Machine-learning estimates for known or invented materials

* Fddd TiSi2(111) on R-3m CaCN2(01-12): ML-r2SCAN+rVV10 with HSE06 band edges (remark: this method failed a lab check) electron barrier 2.48 eV
* Zr₄SiCN₄ in R3m: ML-DFT-r2SCAN bulk modulus 251 GPa
* AgWO₄ in P2/c: ML-DFT-r2SCAN mean electron mass 2.19 m_e
* CuGa3As2Se2 in P-4m2, (114) surface, from the bulk band edges: ML-DFT-HSE06 ionization energy 5.27 eV
* ScMg₂Zn in F4̄3m, neutral Zn monovacancy (V_Zn), zinc-rich environment: ML-DFT-r2SCAN defect formation energy 1.25 eV
* K₃Ba₂Zn₃F₁₃ in Pnnm: ML-DFT-HSE06 predicted band gap 6.83 eV
* BaTi(PO₄)₂ in P3̄: ML-r2SCAN+U hole mass 3.9 m_e
* GaAs(100) with a NbIr₃ overlayer: ML-DFT-r2SCAN interface energy 1.25 J/m²
* Cs3Na2Sr2V2O8F3 in P212121: ML-PBE0 energy of formation -2.73 eV/atom
* Ti3SiC2 on ZnO(0001): ML-r2SCAN with HSE06 band edges (remark: this method failed a lab check) electron barrier -0.57 eV
* amorphous Zr50Ti42Mo8 oxide: ML-r2SCAN+rVV10 (remark: a learned potential made the glass) density 4.91 g/cm³
* melt-quenched amorphous Si₃₅Te₅₈Se₇: ML-r2SCAN+rVV10 (remark: a learned potential made the glass) density 4.21 g/cm³
* LaNbO4 in Amm2: ML-DFT-HSE06 electronic permittivity 4.46
* diyttrium tritelluride (Y₂Te₃) in R3̄m, H interstitial (Hᵢ): ML-DFT-HSE06 (remark: further charges may be stable) transition level above valence band (+1/0) 0.88 eV
* melt-quenched amorphous Si₀.₆₆La₀.₂₈Y₀.₀₆O₀.₉₁₅N₀.₆₁: an ML model of a learned potential density 4.14 g/cm³
* melt-quenched amorphous Bi₃₉Ge₂₂As₃₉: ML-r2SCAN+rVV10 (remark: a learned potential made the glass) Young's modulus 33.7 GPa